Machine-learning estimates, not calculations

Task: estimate the ML-predicted HSE06 result for a vacancy of Hf next to interstitial O in monoclinic HfO2 in P21/c (remark: shallow levels aren't counted).
Answer: (−4/−2) CTL above the VBM 2.47 eV

Task: estimate the surrogate HSE06 result for an O vacancy complexed with an O vacancy in monoclinic ZrO2 in P2_1/c (remark: shallow levels aren't counted).
Answer: (−1/0) CTL above the VBM 4.79 eV